Surrogate-model predictions

compound & theory & remark & result \\
\hline
orthorhombic Nb₂B₃(010)/α-Ti₂Se(100) junction & estimated r2SCAN+rVV10 & - & work of separation per unit area 3.29 J/m2 \\
P21/m Ta2Se3(10-1) on R-3m PdCoO2(01-15) & estimated r2SCAN+rVV10 & - & work of separation per unit area 1.26 J/m2 \\
monoclinic CoGe(110)/MAX-phase Zr₂InN(0001) junction & estimated r2SCAN+rVV10 & - & work of separation per unit area 4.36 J/m2 \\
rhombohedral HgIn(011̄2)/rhombohedral KLaS₂(101̄1) junction & estimated r2SCAN+rVV10 & this method failed a lab check: work of separation & work of separation per unit area 0.57 J/m2 \\
cubic SrN₂O₆(100)/rhombohedral LaAlO₃(011̄2) junction & estimated r2SCAN+rVV10 & - & work of separation per unit area 1.09 J/m2 \\
P4/mbm Ta3B2(100) on I-42d CdSnAs2(101) & estimated r2SCAN+rVV10 & this method failed a lab check: work of separation & work of separation per unit area 2.59 J/m2 \\
rhombohedral SrZrN₂(101̄4)/orthorhombic SrGd₂O₄(001) junction & estimated r2SCAN+rVV10 & - & work of separation per unit area 1.15 J/m2 \\
Im-3m Cr(100) on Pm-3m RuAl(100) & estimated r2SCAN+rVV10 & - & work of separation per unit area 7.44 J/m2 \\
Im-3m Nb(110) on Pnma LaLuO3(001) & estimated r2SCAN+rVV10 & this method failed a lab check: work of separation & work of separation per unit area 2.12 J/m2 \\
fcc Al(100)/orthorhombic Bi₂TeO₆(110) junction & estimated r2SCAN+rVV10 & this method failed a lab check: work of separation & work of separation per unit area 3.99 J/m2 \\
P-43m Cu3NbSe4(110) on P4/nmm CaHCl(001) & estimated r2SCAN+rVV10 & - & work of separation per unit area 0.3 J/m2 \\
rhombohedral CuInO₂(011̄2)/cubic CdSe(110) junction & estimated r2SCAN+rVV10 & - & work of separation per unit area 0.94 J/m2 \\
trigonal HfTe₂(0001)/rhombohedral Th₃N₄(0001) junction & estimated r2SCAN+rVV10 & this method failed a lab check: work of separation & work of separation per unit area 0.63 J/m2 \\
tetragonal TiAl(101)/bcc Li(111) junction & estimated r2SCAN+rVV10 & - & work of separation per unit area 1.77 J/m2 \\
trigonal Ag₂BaS₂(0001)/rhombohedral NiTiO₃(0001) junction & estimated r2SCAN+rVV10 & - & work of separation per unit area 1.16 J/m2 \\
orthorhombic Ba₂ZnBi₂(010)/tetragonal K₂PtCl₄(001) junction & estimated r2SCAN+rVV10 & - & work of separation per unit area 0.35 J/m2 \\
P63/mmc YSF(10-10) on Fm-3m Na2O(110) & estimated r2SCAN+rVV10 & - & work of separation per unit area 0.79 J/m2 \\
cubic CsF(100)/cubic ZnS(110) junction & estimated r2SCAN+rVV10 & - & work of separation per unit area 0.23 J/m2 \\
monoclinic Nb₂Se₃(101̄)/InSe(0001) (P6₃/mmc) junction & estimated r2SCAN+rVV10 & this method failed a lab check: work of separation & work of separation per unit area 0.26 J/m2 \\
fcc Rh(100)/tetragonal ZnSnP₂(100) junction & estimated r2SCAN+rVV10 & this method failed a lab check: work of separation & work of separation per unit area 3.34 J/m2 \\
tetragonal TiAl₃(101)/rhombohedral RbLuSe₂(0001) junction & estimated r2SCAN+rVV10 & this method failed a lab check: work of separation & work of separation per unit area 0.42 J/m2 \\
Pm-3m VRh3(100) on Pm-3m PrCd(100) & estimated r2SCAN+rVV10 & - & work of separation per unit area 4.1 J/m2 \\
Pm-3m ZrRh3(100) on Fm-3m PbSe(100) & estimated r2SCAN+rVV10 & this method failed a lab check: work of separation & work of separation per unit area 2.3 J/m2 \\
P63/mmc Ti3Al(10-10) on I4/mcm BaTe2(100) & estimated r2SCAN+rVV10 & this method failed a lab check: work of separation & work of separation per unit area 2.07 J/m2 \\
CuZn(110) on YSi(111) (CrB structure) & estimated r2SCAN+rVV10 & this method has passed no lab check, and failed one on pairs that react & interface separation energy 2.11 J/m2 \\
orthorhombic PtGe₂(010)/B2 YAg(110) junction & estimated r2SCAN+rVV10 & - & work of separation per unit area 2.47 J/m2 \\
cubic Ca(100)/cubic Rb₂O(110) junction & estimated r2SCAN+rVV10 & this method failed a lab check: work of separation & work of separation per unit area 0.85 J/m2 \\
Pm-3m SrHg(110) on R-3c LaAlO3(10-14) & estimated r2SCAN+rVV10 & this method failed a lab check: work of separation & work of separation per unit area 1.15 J/m2 \\
tetragonal TiAl(101)/α-Pt₂Si(101) junction & estimated r2SCAN+rVV10 & - & work of separation per unit area 3.4 J/m2 \\
cubic CoAl(110)/CrB-type TaB(010) junction & estimated r2SCAN+rVV10 & - & work of separation per unit area 4.8 J/m2 \\
orthorhombic ScGe(111)/cubic RuAl(110) junction & estimated r2SCAN+rVV10 & - & work of separation per unit area 3.14 J/m2 \\
orthorhombic IrSi(010)/hexagonal TaSi₂(0001) junction & estimated r2SCAN+rVV10 & - & work of separation per unit area 3.79 J/m2 \\